Surrogate-model predictions

With ML-estimated HSE, we obtain for Mn on Hf's site next to Zr on Hf's site in HfO2 (space group Pca21) (remark: shallow levels aren't counted) a charge-state transition level (2−/3−) referenced to the VBM of 4.91 eV.